Neither calculated nor measured, every value below is a machine-learned model's estimate of what the named method would find. Some random noise has been added.

At the surrogate HSE06 level, the interstitial-to-cluster binding energy for the complex formed when an interstitial Na atom joins a monovacancy with four N substituted in its first shell in germanium (remark: all defects neutral) is 3.6 eV.
[surrogate r2SCAN+rVV10] The relaxed work of separation (impurity left on the energetically preferred surface) for the Os(0001)-on-delafossite-type PdCoO2(01-12) interface carrying C impurities at 4.4e14 cm⁻² (remark: this method has passed no lab check, and failed one on pairs that react) is 2.3 J/m2.
What does surrogate HSE06 give for the pairing energy (isolated neutral defects minus neutral pair, positive if bound) of Mg at a site normally held by Ge with the Zr-on-Si substitution as its nearest neighbour in SiGe? about 1.9 eV.
For Sb substituting for As as a nearest neighbour of the C_i defect in zinc-blende BAs, surrogate HSE06 gives the binding energy (drop in energy from two distant neutral defects to one neutral pair) as 0.6 eV.
Our surrogate HSE06 estimate of the pairing energy (isolated neutral defects minus neutral pair, positive if bound) for the first-neighbour pair formed by the Mn_i defect and Sb occupying one Ge site in SiGe, ordered as zinc blende (the real alloy is random) is about 0.3 eV.
Going by surrogate HSE06, the binding energy of the added interstitial for Pd at an interstitial site attached to a vacancy whose nearest neighbours include two Si in Ge (Fd-3m) (remark: all defects neutral) should be 3.4 eV.
Turning to the interface between Ce(111) and α-MoB-type MoB(110) containing 1.25 ML of H (remark: not checked against measurements), the surrogate r2SCAN film-substrate work of separation (including relaxation, with the impurity remaining on the surface where it is more stable) amounts to 2.4 J/m².
Turning to Ta substituting for Ti immediately neighbouring a single Si atom replacing O in anatase TiO2, the surrogate HSE06 binding energy (separated minus paired, all defects neutral) amounts to about 0.47 eV.
The surrogate r2SCAN number for the work of separation (relaxed, with the impurity staying on whichever surface gives the lower energy) of the W(110)/ZrC(110) (rock salt structure) junction incorporating 0.56 ML of F (remark: not checked against measurements) is 0.4 J/m².
With the surrogate r2SCAN functional, the segregation energy (dopant energy at the best interface site minus that inside the semiconductor) for B at a site normally held by Si at the interface of YIn3 on Si(110) (remark: an idealized interface) works out to about -0.8 eV.
In this work, the pair binding strength (energy by which the neutral pair lies below its separate neutral constituents) for the nearest-neighbour pair of an extra vanadium atom between lattice sites and Zn occupying one Y site in Y2O3 (Ia-3) at the surrogate HSE06 level is 5.31 eV.
The pair binding energy (neutral charge states, negative if unbound) for MgO containing interstitial O and the Nb-on-Mg substitution as nearest neighbours, according to surrogate HSE06, is 5.8 eV.
For silicon containing an interstitial C atom and substitutional Sb as nearest neighbours, surrogate HSE06 gives the neutral binding energy (referenced to the two isolated neutral defects, positive if pairing is favoured) as 0.32 eV.
Result for one Cl atom in an interstitial position immediately neighbouring one C atom in an interstitial position in MoS2 (P63/mmc) (remark: all defects neutral), surrogate HSE06 level, binding energy: 1.42 eV.
In the case of an extra Mo atom between lattice sites placed at the Mg-on-Si(001) interface (remark: an idealized interface), the best-site segregation energy from surrogate r2SCAN is -1.20 eV.
The value we adopt for the surrogate r2SCAN interfacial segregation energy of an extra Ti atom between lattice sites at the Hf5Ge3/Si(110) interface (remark: an idealized interface) is -2.2 eV.
If you need the work of separation after relaxation for Ag(111) on YF3(001) (β-YF3 structure) with 0.17 ML of Cl trapped beneath the film (remark: not checked against measurements), surrogate r2SCAN gives about 0.4 J/m2.
